# Approximate values from a learned model for possibly hypothetical materials

When melt-quenched amorphous Te0.44As0.29Si0.27 is calculated with ML-HSE06 (remark: a learned potential made the glass), the predicted energy gap excluding band tails is 1.6 eV. When melt-quenched amorphous As0.49S0.35Ge0.16 is calculated with ML-HSE06 (remark: a learned potential made the glass), the predicted energy gap excluding band tails is 2.1 eV.